Surrogate-model predictions

[surrogate hybrid DFT (HSE06)] ordered Hf₀.₅Zr₀.₅O₂ in Pc, Ba_{Hf}-Ge_{Hf} complex, modeled as an ordered alloy: pairing energy ((Ba_{Hf}–Ge_{Hf})× from Ba_{Hf}× + Ge_{Hf}×, positive means attraction) = 1.28 eV
[ML-predicted hybrid DFT (HSE06)] c-Si, P_{Si}-Mnᵢ complex: pairing energy (neutral defects, positive means attraction) = 0.38 eV